ML-r²SCAN gives Mg₂ZnGa₃ (Fmmm, no. 69) a bulk modulus of 60 GPa. ML-r²SCAN gives Al3Cu7Sn8Pt8 (Pm-3) a bulk modulus of 138 GPa. ML-r²SCAN gives Fe₆GeB (Imm2, no. 44) a bulk modulus of 169 GPa. ML-r²SCAN predicts that Rb2Cd17 (R-3m) has a bulk modulus of 36 GPa. ML-r²SCAN gives Ba2GeRuGa6 (R-3m) a bulk modulus of 66 GPa. ML-r2SCAN+rVV10 gives C₁₀H₈CdCl₂O₂ (Pban, no. 50) a bulk modulus of 15 GPa. ML-r²SCAN predicts that Pd₂Cu₃Al₅ (Ibam, no. 72) has a bulk modulus of 141 GPa. ML-r²SCAN gives La₅GaPd₃Au₅ (Amm2, no. 38) a bulk modulus of 84 GPa.